Estimates for ideal, clean interfaces

{"formula": "Pb(111) on N-ended TaN(0001) (tungsten carbide structure)", "xc": "surrogate r²SCAN+rVV10", "remark": "this method has passed no lab check, and failed one on pairs that react", "work of separation (WoS) [J m⁻²]": 1.61}
{"formula": "Fd-3m LiGa(100) on Fm-3m K2O(110)", "xc": "surrogate r²SCAN+rVV10", "remark": "this method failed a lab check: work of separation", "work of interfacial separation [J m⁻²]": 1.17}
{"formula": "Cmcm YGe3(010) on F-43m AlP(100)", "xc": "surrogate r²SCAN+rVV10", "remark": "this method failed a lab check: work of separation", "work of interfacial separation [J m⁻²]": 2.48}
{"formula": "Cmcm Pd3Te2(110) on Fm-3m NaCl(100)", "xc": "surrogate r²SCAN+rVV10", "remark": "this method failed a lab check: work of separation", "work of interfacial separation [J m⁻²]": 0.2}
{"formula": "LaPt2(111) [Fd-3m] on top of Nb(110) [Im-3m]", "xc": "surrogate r²SCAN+rVV10", "work of interfacial separation [J m⁻²]": 3.23}
{"formula": "TbZn(111) [Pm-3m] on top of TiTc(110) [Pm-3m]", "xc": "surrogate r²SCAN+rVV10", "work of interfacial separation [J m⁻²]": 3.3}
{"formula": "SnNb2O6(100) [C2/c] on top of LaAlO3(0001) [R-3c]", "xc": "surrogate r²SCAN+rVV10", "work of interfacial separation [J m⁻²]": 0.91}
{"formula": "Ta5Si3(211) [I4/mcm] on top of GaSe(0001) [P63/mmc]", "xc": "surrogate r²SCAN+rVV10", "remark": "this method failed a lab check: work of separation", "work of interfacial separation [J m⁻²]": 0.66}
{"formula": "Nb3Si2(110) [P4/mbm] on top of HoRh(110) [Pm-3m]", "xc": "surrogate r²SCAN+rVV10", "work of interfacial separation [J m⁻²]": 3.65}
{"formula": "ZrSi2(010) [Cmcm] on top of Nb3B4(001) [Immm]", "xc": "surrogate r²SCAN+rVV10", "work of interfacial separation [J m⁻²]": 4.29}
{"formula": "Ta4N5(001) [I4/m] on top of MoSi2(001) [I4/mmm]", "xc": "surrogate r²SCAN+rVV10", "work of interfacial separation [J m⁻²]": 2.28}
{"formula": "PdCoO2(0001) [R-3m] on top of GaP(111)A [F-43m]", "xc": "surrogate r²SCAN+rVV10", "remark": "this method failed a lab check: work of separation", "work of interfacial separation [J m⁻²]": 3.27}
{"formula": "Fm-3m LaS(100) on Pnma Ca2Ge(100)", "xc": "surrogate r²SCAN+rVV10", "remark": "this method failed a lab check: work of separation", "work of interfacial separation [J m⁻²]": 0.87}
{"formula": "Dy2O3(110) [Ia-3] on top of Tm2O3(110) [Ia-3]", "xc": "surrogate r²SCAN+rVV10", "work of interfacial separation [J m⁻²]": 2.94}
{"formula": "Na(110)–Ti-terminated TiB2(0001) interface", "xc": "surrogate r²SCAN+rVV10", "remark": "this method has passed no lab check, and failed one on pairs that react", "work of separation (WoS) [J m⁻²]": 1.61}
{"formula": "Li(110) [Im-3m] on top of Co2B(101) [I4/mcm]", "xc": "surrogate r²SCAN+rVV10", "work of interfacial separation [J m⁻²]": 2.61}
{"formula": "Cmcm YGe(010) on Cmcm ZrGe2(010)", "xc": "surrogate r²SCAN+rVV10", "work of interfacial separation [J m⁻²]": 2.56}
{"formula": "Ta(110) on Na2O(111) (antifluorite structure)", "xc": "surrogate r²SCAN+rVV10", "remark": "this method failed a lab check: a work of adhesion's change between two substrates", "work of separation (WoS) [J m⁻²]": 0.47}
{"formula": "FeRh(100) [Pm-3m] on top of Ca4Al6O13(100) [I-43m]", "xc": "surrogate r²SCAN+rVV10", "remark": "this method failed a lab check: work of separation", "work of interfacial separation [J m⁻²]": 1.56}
{"formula": "Bi(0001) on ZrSi(111) (FeB structure)", "xc": "surrogate r²SCAN+rVV10", "remark": "this method has passed no lab check, and failed one on pairs that react", "work of separation (WoS) [J m⁻²]": 0.91}
{"formula": "As2Se3(010) [P21/c] on top of AlInAs2(100) [P-4m2] [zincblende (110)]", "xc": "surrogate r²SCAN+rVV10", "work of interfacial separation [J m⁻²]": 0.47}
{"formula": "Pd(001)–Ta-terminated tungsten carbide-type TaN(10−11) interface", "xc": "surrogate r²SCAN+rVV10", "remark": "this method has passed no lab check, and failed one on pairs that react", "work of separation (WoS) [J m⁻²]": 5.15}
{"formula": "AlN(0001)A [P63mc] on top of TcP3(100) [Pnma]", "xc": "surrogate r²SCAN+rVV10", "work of interfacial separation [J m⁻²]": 3.57}
{"formula": "HoRh(111) [Pm-3m] on top of CaB2O4(001) [Pbcn]", "xc": "surrogate r²SCAN+rVV10", "remark": "this method failed a lab check: work of separation", "work of interfacial separation [J m⁻²]": 1.03}
{"formula": "ZrRu(110) [Pm-3m] on top of Ti(10-10) [P63/mmc]", "xc": "surrogate r²SCAN+rVV10", "work of interfacial separation [J m⁻²]": 4.18}
{"formula": "Ta5Si3(211) [I4/mcm] on top of Ta2Ni(101) [I4/mcm]", "xc": "surrogate r²SCAN+rVV10", "work of interfacial separation [J m⁻²]": 4.62}
{"formula": "XeF4(10-2) [P21/c] on top of InGaP2(001) [P-4m2] [zincblende (100)]", "xc": "surrogate r²SCAN+rVV10", "work of interfacial separation [J m⁻²]": 1.67}
{"formula": "ThTe(111) [Pm-3m] on top of Ti(10-11) [P63/mmc]", "xc": "surrogate r²SCAN+rVV10", "work of interfacial separation [J m⁻²]": 2.56}
{"formula": "TmTl(110) [Pm-3m] on top of AlTi4N3(0001) [P63/mmc]", "xc": "surrogate r²SCAN+rVV10", "work of interfacial separation [J m⁻²]": 3.11}
{"formula": "Al2O3(0001) [R-3c] on top of CaMg2Sb2(0001) [P-3m1]", "xc": "surrogate r²SCAN+rVV10", "work of interfacial separation [J m⁻²]": 2.36}
{"formula": "LiTa3O8(110) [C2/c] on top of RbBr(100) [Fm-3m]", "xc": "surrogate r²SCAN+rVV10", "work of interfacial separation [J m⁻²]": 0.27}
{"formula": "Ta4AlC3(0001) [P63/mmc] on top of BeTe(100) [F-43m]", "xc": "surrogate r²SCAN+rVV10", "remark": "this method failed a lab check: work of separation", "work of interfacial separation [J m⁻²]": 2.12}